Machine-learning estimates, not calculations

estimated r2SCAN+rVV10 run on cobalt aluminide (110) on a diniobium carbide (011̄1) substrate (remark: this method has passed no lab check, and failed one on pairs that react) finished: interfacial work of separation = 3.6 J/m^2
estimated r2SCAN+rVV10 run on film of orthorhombic BaAg₂(011) on tantalum nitride (101̄1) [P6̄m2] finished: interfacial work of separation = 1.8 J/m^2
estimated r2SCAN+rVV10 run on film of orthorhombic Ru₅Si₃(010) on cubic lanthanum(100) finished: interfacial work of separation = 3.6 J/m^2
estimated r2SCAN+rVV10 run on AgMg(110) on a hafnium monosilicide (210) substrate (remark: this method has passed no lab check, and failed one on pairs that react) finished: interfacial work of separation = 2.1 J/m^2
estimated r2SCAN+rVV10 run on film of tetragonal TaRu(101) on hexagonal rhenium(101̄0) finished: interfacial work of separation = 5.3 J/m^2
estimated r2SCAN+rVV10 run on Fm-3m CoSi2(111) on Pm-3n V3Si(100) finished: interfacial work of separation = 4 J/m^2
estimated r2SCAN+rVV10 run on film of face-centered cubic thorium(110) on tetragonal Ti₅Se₄(100) finished: interfacial work of separation = 1.9 J/m^2
estimated r2SCAN+rVV10 run on Pnnm FeAs2(010) on Pnna BiNbO4(010) finished: interfacial work of separation = 0.3 J/m^2
estimated r2SCAN+rVV10 run on Pnma Co2Si(100) on I41/amd Sn(101) finished: interfacial work of separation = 3.2 J/m^2
estimated r2SCAN+rVV10 run on film of α-Ti₃AlC₂(0001) on trigonal Ti₃O(101̄0) finished: interfacial work of separation = 3.4 J/m^2
estimated r2SCAN+rVV10 run on P63/mmc Ti2AlC(0001) on Fd-3m ScNi2(111) finished: interfacial work of separation = 4.6 J/m^2
estimated r2SCAN+rVV10 run on film of orthorhombic iridium monosilicide (011) on oP₁₀-CrB₄(100) finished: interfacial work of separation = 4.4 J/m^2